Machine-learning estimates, not calculations

At the ML-predicted DFT-HSE06 level, Mn on Hf's site next to Sc on Hf's site in monoclinic HfO2 [P21/c] (remark: shallow levels aren't counted) shows a trap level Et − Ev (+1/+2) of 0.23 eV.